Surrogate-model predictions

Calculations on a F_Si substitution next to a nitrogen atom at an interstitial site in 4H-SiC (P63mc) with ML-predicted HSE06 yield a binding energy (attraction positive) for F_Si(+1) + N_i(+1) → F_Si–N_i(+2) of 2.94 eV. Calculations on Ga on Sb's site next to interstitial F in GaSb-I with ML-HSE06 yield a stabilization energy of the pair in Ga_Sb(-2) + F_i(-1) → Ga_Sb–F_i(-3) of -0.27 eV. Calculations on a Cu_Hf substitution beside barium substituting for hafnium in monoclinic HfO2 with ML-predicted HSE06 yield a binding energy of the complex formed via Ba_Hf(-1) + Cu_Hf(-1) → Ba_Hf–Cu_Hf(-2) of 1.69 eV. Calculations on the nearest-neighbour pair of Ag on the Ge sublattice and the Li_i defect in germanium with estimated HSE06 yield an association energy for Ag_Ge(-1) + Li_i(+1) → Ag_Ge–Li_i(0) of 0.6 eV.